Surrogate-model predictions

Task: estimate the ML-DFT-r2SCAN result for vanadium migration by the interstitial mechanism in Si3N4 in P63/m (β-phase, charge +1).
Answer: migration barrier 0.63 eV

Task: estimate the ML-estimated DFT-r2SCAN result for W<sub>i</sub> migration in ordered zinc blende InGaAs<sub>2</sub> (charge state +4).
Answer: migration barrier 1.35 eV

Q: What does estimated DFT-HSE06 give for Ru<sub>i</sub> migration in tetragonal zirconium(IV) oxide (charge state +2)?
A: The migration barrier is 2.73 eV.

Task: estimate the surrogate DFT-HSE06 result for v<sub>O</sub>-mediated N<sub>O</sub> diffusion in rutile germanium(IV) oxide (charge state -1).
Answer: migration barrier 3.85 eV

Task: estimate the ML-DFT-HSE06 result for Mo<sub>i</sub> migration in zinc blende ZnS (charge state +1).
Answer: migration barrier 1.02 eV

Task: estimate the surrogate DFT-HSE06 result for Fe migration by the interstitial mechanism in SnO2 in P42/mnm (rutile, charge +2).
Answer: migration barrier 0.51 eV

Task: estimate the ML-DFT-r2SCAN result for v<sub>Ti</sub>-mediated B<sub>Ti</sub> diffusion in C54 titanium disilicide.
Answer: migration barrier 3.21 eV

Q: What does surrogate DFT-HSE06 give for Sb<sub>i</sub> migration in wurtzite aluminium nitride (charge state +3)?
A: The migration barrier is 2.16 eV.

Q: What does ML-DFT-r2SCAN give for Ta migration by the vacancy mechanism in SiC in P63mc (4H, on Si's site, paired with a vacancy of Si, charge -2)?
A: The migration barrier is 3.37 eV.

Task: estimate the ML-DFT-r2SCAN result for Pd<sub>i</sub> migration in hexagonal boron nitride (charge state +1).
Answer: migration barrier 0.16 eV

Q: What does estimated DFT-r2SCAN give for Si<sub>i</sub> migration in cuprite red copper oxide (charge state +2)?
A: The migration barrier is 0.81 eV.

Task: estimate the estimated DFT-r2SCAN result for P<sub>i</sub> migration in zircon-type hafnium(IV) silicate (charge state +1).
Answer: migration barrier 1.17 eV

Q: What does estimated DFT-r2SCAN give for Ru<sub>i</sub> migration in orthorhombic disilicon dinitride oxide (charge state +1)?
A: The migration barrier is 0.64 eV.

Q: What does ML-estimated DFT-r2SCAN give for Mo<sub>i</sub> migration in zinc blende boron monoarsenide (charge state 0)?
A: The migration barrier is 2.52 eV.

Q: What does ML-estimated DFT-HSE06 give for Fe<sub>i</sub> migration in monoclinic hafnium(IV) oxide (charge state +3)?
A: The migration barrier is 3.33 eV.

Task: estimate the estimated DFT-r2SCAN result for W migration by the interstitial mechanism in InP in F-43m (zinc-blende, charge +2).
Answer: migration barrier 1.31 eV